Crystal & Space group & System & Functional & Remark & Result \\
\hline
Ag₂B₂Se₃S & #5 & V_S & ML-HSE06 & further charges may be stable & transition level above valence band (0/-1) 1.6 eV \\
β-Al₁.₅In₀.₂₅Ga₀.₂₅O₃–β-AlIn₀.₅Ga₀.₅O₃ heterointerface, coherently strained to (−201)-oriented β-Al₀.₂₅Ga₁.₇₅O₃ & - & - & an ML model of a dielectric-dependent hybrid + SOC & this method failed a lab check & hole barrier from the first layer into the second -0.4 eV \\